{"formula": "RhIn32Ga31", "sg": "P-43m", "case": "(111) surface", "xc": "ML-r2SCAN meta-GGA", "surface energy γ [J/m2]": 0.5}
{"formula": "AlSb0.375As0.625/Al0.0625In0.9375P heterojunction on a (001) InP substrate", "xc": "ML-HSE06 with spin–orbit coupling", "remark": "this method failed a lab check", "conduction-band edge of In0.9375Al0.0625P above that of AlAs0.625Sb0.375 [eV]": -0.4}
{"formula": "Rb3Bi7O9Te3", "sg": "P6_3, #173", "xc": "ML-r2SCAN meta-GGA", "bulk modulus [GPa]": 17}
{"formula": "Ba2Zr7O16", "sg": "R-3", "case": "Nb on Zr's site", "xc": "ML-r2SCAN with HSE06 band edges", "remark": "further charges may be stable", "(0/+) CTL above the VBM [eV]": 4.3}
{"formula": "crystalline Ti3ReN4 on amorphous Al2O3 with 7 O/nm² between them", "xc": "ML-r2SCAN meta-GGA", "remark": "a learned potential made the glass", "W_sep (unrelaxed) [J/m2]": 3.7}
{"formula": "interface between HfRu and c-BN(110)", "xc": "ML-r2SCAN with HSE06 band edges", "remark": "this method failed a lab check", "Schottky barrier Φ_n [eV]": 3.0}
{"formula": "TiVWAl", "sg": "P-6c2, #188", "xc": "ML-r2SCAN meta-GGA", "estimated band gap [eV]": 0.0}
{"formula": "MgTe0.25Se0.75/In0.6875Al0.3125As0.5Sb0.5 heterojunction on a (001) GaSb substrate", "xc": "ML-HSE06 with spin–orbit coupling", "remark": "this method failed a lab check", "valence-band edge of MgSe0.75Te0.25 above that of In0.6875Al0.3125As0.5Sb0.5 [eV]": -1.6}
{"formula": "CeSeS(221)", "sg": "Pnma, #62", "xc": "ML-r2SCAN meta-GGA", "surface energy γ [J/m2]": 0.6}
{"formula": "La2Ti2O7", "sg": "C2/m", "case": "Co on Ti's site, in the growth that favours it most", "xc": "ML-r2SCAN with HSE06 band edges", "remark": "further charges may be stable", "defect formation energy at mid-gap [eV]": 1.2}
{"formula": "HfAs2Al", "sg": "P4/mmm", "case": "(104) surface", "xc": "ML-RPBE", "DFT (RPBE) adsorption energy for Cl* [eV]": -1.6}
{"formula": "β-In0.5Ga1.5O3/β-Al1.5In0.5O3 on β-Ga2O3(−201)", "xc": "an ML model of a dielectric-dependent hybrid with spin–orbit coupling", "remark": "this method failed a lab check", "valence-band edge of β-In0.5Ga1.5O3 above that of β-Al1.5In0.5O3 [eV]": 0.4}
{"formula": "Ba5CaO6", "sg": "C2/m, #12", "xc": "ML-DFT (PBEsol)", "G [GPa]": 39}
{"formula": "CaPdF5", "sg": "Immm, #71", "xc": "ML-r2SCAN meta-GGA", "effective mass of holes [m0]": 0.5}
{"formula": "Cd0.625Zn0.375Se/In0.5Al0.1875Ga0.3125As heterojunction on a (001) InAs substrate", "xc": "ML-HSE06 with spin–orbit coupling", "remark": "this method failed a lab check", "valence-band edge of Zn0.375Cd0.625Se above that of In0.5Al0.1875Ga0.3125As [eV]": -0.8}
{"formula": "MgInIO6", "sg": "P321", "xc": "ML-r2SCAN meta-GGA", "effective mass of holes [m0]": 10}